Surrogate-model predictions for real and hypothetical materials (not first-principles results).

Calculations on Zr5Y (Cmmm, orthorhombic) with ML-r²SCAN+rVV10 yield an enthalpy of formation of 0.06 eV/atom.
With ML-r²SCAN, we obtain for the YIr2/Si (111) interface, with interfacial Ir a γ_int of -0.45 J/m2.
With ML-r²SCAN, we obtain for La5Al2Sn2 (Cmce) a modulus of rigidity (G) of 19.6 GPa.
With ML-r²SCAN+rVV10, we obtain for Cs2BaPb2Se4 (C2/m, monoclinic) a conduction-band effective mass of 0.42 m₀.
Calculations on Ca2Pd5Ga5 (Pmmm, orthorhombic) with ML-r²SCAN yield a modulus of rigidity (G) of 47.7 GPa.
Calculations on a GaN channel with an a-Be0.9Ba0.1O0.86N0.1 dielectric with ML-r²SCAN with hybrid band edges (remark: a learned potential made the glass; this method failed a lab check) yield a conduction-band offset ΔEc (barrier for electrons) of 2.47 eV.
With ML-r²SCAN+rVV10 with HSE06 band edges, we obtain for fcc Pt (100) on top of cubic C (110), coincidence cell 3 (remark: this method failed a lab check) a ΦBn of 4.13 eV.
Calculations on a Li7Ag3Sb2Se6(001) slab (P-1, triclinic) (from the bulk band edges) with ML-HSE yield an ionization potential of 5.00 eV.
Calculations on the orthorhombic TiGe2 (010)/rhombohedral RbTmO2 (0001) interface, coincidence cell 3 with ML-r²SCAN+rVV10 (remark: this method failed a lab check) yield a work per unit area to separate the interface into two free surfaces of 0.41 J/m2.
With ML-r²SCAN+rVV10, we obtain for HfSe2 monolayer/Ni (111) an ideal work of separation (unrelaxed) of 1.13 J/m2.
With ML-r²SCAN+rVV10 with HSE06 band edges, we obtain for Br on S's site in KRhGeSeS3 (R-3) (in the growth that favours it most) (remark: further charges may be stable) a defect formation energy at mid-gap of 1.43 eV.
Calculations on the (111) surface of Cr3IrN (Pm-3m) with ML-r²SCAN yield an E_surf of 2.38 J/m2.